formula & method & remark & volumetric mass density [g cm⁻³] \\
\hline
non-crystalline MgO-SiO$_{2}$ (molar ratio 57:43) & ML-r²SCAN+rVV10 & a learned potential made the glass & 2.82 \\
amorphous In61Ga18Mg14Sn7 oxide & ML-r²SCAN+rVV10 & a learned potential made the glass & 6.22 \\